Estimates, from a fitted model

# ML-estimated Debye θ [K]; ML-estimated compression modulus [GPa]; ML-estimated heat of formation [eV atom⁻¹]; ML-estimated melting point T_m [K]; ML-estimated hardness [gigapascals]
CrGeAs2 295 69 -0.18 1081 4.36
Na2Rb8Cu3Se4O16 251 33.9 -1.52 981 2.65
Li0.88Nb3O0.4N3.6 483 238 -1.31 2243 16.9
LaCdO3 336 120 -2.52 1812 4.67
Y3Al 263 52 -0.31 1478 1.57
AgNdAs4S12 220 25.9 -0.39 783 1.54
Ti0.66V0.34C 897 254 -0.84 2918 32.5
Sr3Mn2WO9 427 147 -2.73 1978 9.0
ZrP2Pd4 265 168 -0.84 1524 5.4
Ca2Pd2Se 243 72 -1.13 1385 2.65
SrPNi2.66Pd0.34 288 99 -0.66 1414 5.7
Sr3NbSi2Al3O14 521 106 -3.34 1804 8.5
NiAlAg2 286 126 -0.16 1228 2.73
ordered Sr0.5Ba1.5SnO3 252 56 -2.53 1516 4.27
GaGe3 304 63 -0.01 601 3.37
LaMgSn 249 53 -0.67 1605 2.76
Cu2.76Ag0.24Se4Sb 231 61 -0.22 857 1.82
Ni2In-type Fe2Ge 345 151 -0.08 1240 4.47
Be0.92Ni4Sb8Ge4 282 89 -0.16 886 5.6
I4/mcm Mo1.6Cr0.4B 600 300 -0.34 2367 19.9
SrMnCu2Se4 205 51 -0.85 1110 1.80
CoH18CN6BrO3 350 22.2 -0.54 509 1.11
Zr4Bi2O 215 117 -1.23 1831 4.52
NbPtGa 311 177 -0.63 1720 7.0
TmZnFe 261 85 -0.26 1226 4.49
P-43m Mn2.6Ni0.4In 305 87 -0.06 1274 4.33
P42/mnm Ti2.81Ni2Sn0.19 409 155 -0.40 1559 9.1
Ba2ZnS6N 233 38.4 -1.12 1058 2.57
Ta3Au2 248 203 -0.14 2057 3.98
P63mc Os7Si3 346 327 -0.16 2236 13.1
Nd3O 221 60 -1.48 1734 1.77
Lu2.91Sn1.09 199 64 -0.57 1911 2.67